Calculated results with some random noise added

{"formula": "m-HfO2", "case": "1NN complex of substitutional In on the Hf site with the Zr_Hf substitutional defect", "xc": "approximate HSE06", "binding energy of the -1 complex [eV]": -0.18}